This document contains no calculations or measurements, only machine-learned estimates of what each named method would give. Some random noise has been added.

Q: What is the ML-estimated r2SCAN meta-GGA segregation energy (energy change on moving the dopant from inside the semiconductor to its most stable interface site) for interstitial Pd in the interfacial region of a-Al₀.₉Mg₀.₁O₁.₄₅/SiGe(100) (remark: an idealized interface; a learned potential made the glass)? A: -0.41 eV.
Property: dopant segregation energy; system: Ti at an interstitial site where rhodium meets germanium(100) (remark: an idealized interface); ML-estimated r2SCAN meta-GGA value: -2.6 eV.
Modelling an interstitial Li atom at the interface of germanium(100) with an overlayer of palladium monogermanide (remark: an idealized interface) with ML-estimated r2SCAN meta-GGA, one finds that the segregation energy per atom (most stable interface position minus a position inside the semiconductor) is -0.63 eV.
Checked the ML-estimated r2SCAN meta-GGA solute segregation energy (energy with the dopant at its preferred interface site less that with it in the semiconductor) for an interstitial H atom at the plane of contact between platinum ditelluride and silicon(110) (remark: an idealized interface) and got -1.73 eV.
For the Zr interstitial at the cobalt monosilicide (FeSi type)/SiGe(100) interface (remark: an idealized interface), the best-site segregation energy (interface minus semiconductor interior) expected from ML-estimated r2SCAN meta-GGA is -2.8 eV.
Q: What is the ML-estimated r2SCAN meta-GGA segregation energy for an interstitial Mo atom at the interface of germanium(111) with an overlayer of Gd₅Si₃ (remark: an idealized interface)? A: -5.24 eV.
For interstitial Co at the junction of La₂Ni₃ and germanium(110) (remark: an idealized interface), the segregation energy expected from ML-estimated r2SCAN meta-GGA is -2.7 eV.
For a system consisting of the Ga-on-Ge substitution sitting between the titanium digermanide film and the germanium(111) surface (remark: an idealized interface), the ML-estimated r2SCAN meta-GGA best-site segregation energy (interface minus semiconductor interior) is -0.38 eV.
